According to ML-r2SCAN+rVV10, Pm-3m HoHg(111) on Im-3m Na(100), fit 4 has a contact potential of 0.88 eV. At the ML-r2SCAN+rVV10 level, the hexagonal WC(10-10)/cubic FeNi3(110) interface shows a contact potential of 1.21 eV. At the ML-r2SCAN+rVV10 level, the tetragonal Pt2Si(101)/cubic LaZn(110) interface shows a contact potential of 1.96 eV. At the ML-r2SCAN+rVV10 level, Pm-3m Ti3InN(100) on P4/mmm Ba2Nb5S9(001) shows a contact potential of -0.06 eV. At the ML-r2SCAN+rVV10 level, the orthorhombic TiGe2(111)/cubic RuAl(100) interface shows a contact potential of 0.00 eV. At the ML-r2SCAN+rVV10 level, the orthorhombic NiSi(001)/cubic TiTc(110) interface shows a contact potential of -0.04 eV. At the ML-r2SCAN+rVV10 level, the hexagonal TiSe(10-10)/hexagonal Ta3AlC2(0001) interface, lattice match 2 shows a contact potential of -1.04 eV. At the ML-r2SCAN+rVV10 level, the rhombohedral As(0001)/tetragonal Nb5Si3(100) interface, lattice match 3 shows a contact potential of 0.62 eV. At the ML-r2SCAN+rVV10 level, the cubic Li(110)/cubic Cu(110) interface shows a contact potential of -1.29 eV. At the ML-r2SCAN+rVV10 level, the hexagonal Zr5Al3C(10-10)/W(110) [Im-3m] interface shows a contact potential of -0.28 eV. According to ML-r2SCAN+rVV10, the cubic Na(111)/monoclinic Nb2Se3(10-1) interface has a contact potential of -2.20 eV. According to ML-r2SCAN+rVV10, the cubic LaMg(100)/orthorhombic NiSi(001) interface has a contact potential of -2.16 eV. At the ML-r2SCAN+rVV10 level, P63/mmc Pr(0001) on I4/mmm Hf3Te2(001) shows a contact potential of -0.76 eV. According to ML-r2SCAN+rVV10, Fm-3m ZrB12(111) on P63/mmc Ta2GaC(0001) has a contact potential of 1.01 eV. At the ML-r2SCAN+rVV10 level, P63/mmc Nb2AlC(0001) on P21/m Nb2Se3(10-1) shows a contact potential of 0.04 eV. At the ML-r2SCAN+rVV10 level, the orthorhombic HfSi(001)/orthorhombic RuB2(100) interface, lattice match 4 shows a contact potential of -1.32 eV.